Machine-learning estimates, not calculations

Se atom at an interstitial site with charge +6 in Al2O3 (corundum) was studied in ML-HSE06, where its migration enthalpy equals 4.59 eV.
Within estimated HSE06, a complex of carbon on the oxygen site and substitutional niobium on the germanium sublattice in alpha-quartz GeO2 (space group P3121) (remark: shallow levels aren't counted) is found to have a location of ε(+4/+3) above the valence band edge of 0.53 eV.
A hafnium vacancy beside a Re_Hf substitution in hafnon (HfSiO4) was studied in ML-estimated HSE06 (remark: shallow levels aren't counted), where its +3/+1 level relative to the VBM equals 0.6 eV.
Within ML-r2SCAN, Br hopping via vacancies in C (space group Fd-3m) (diamond-cubic, on C's site, paired with a vacancy of C, charge -1) is found to have a migration barrier of 8.73 eV.
A complex of Ga on the Zn site and La substituting for Zn in wurtzite ZnO was studied in ML-estimated HSE06, where its binding energy of the complex formed via Ga_Zn(+1) + La_Zn(+1) → Ga_Zn–La_Zn(+2) equals -0.39 eV.
Within ML-predicted HSE06, a P_O substitution next to a Ti_Hf substitution in monoclinic HfO2 (remark: shallow levels aren't counted) is found to have a -2/-3 charge-state transition energy above the VBM of 5.65 eV.
A nearest-neighbor pair of a Be atom at an interstitial site and substitutional B on the La sublattice in hexagonal La2O3 (space group P-3m1) was studied in ML-predicted HSE06 (remark: shallow levels aren't counted), where its E(+3/+2) − E_VBM equals 0.44 eV.
Within ML-estimated HSE06, B on In's site next to Se on P's site in zinc-blende InP (space group F-43m) is found to have a binding energy of the neutral pair of 0 eV.
Sodium replacing a zirconium atom beside calcium at a hafnium site in HfZrO4 (space group Pc) (an ordered alloy) was studied in surrogate HSE06, where its binding energy with the Fermi level at the host's own trapped hole's level equals 1.09 eV.
Within surrogate HSE06, a complex of Be substituting for Zn and interstitial Cr in crystalline InGaZnO4, with Ga and Zn ordered in rows (remark: shallow levels aren't counted) is found to have a CBM-referenced depth of ε(+1/0) of 0.11 eV.
Within estimated HSE06, substitutional Ta on the C site next to an extra Cl atom between lattice sites in 4H-SiC is found to have an energy released by the reaction Ta_C(+1) + Cl_i(-1) → Ta_C–Cl_i(0) of 1.24 eV.
B_i in the -1 charge state in GaN (wurtzite) was studied in ML-estimated r2SCAN, where its migration energy equals 1.71 eV.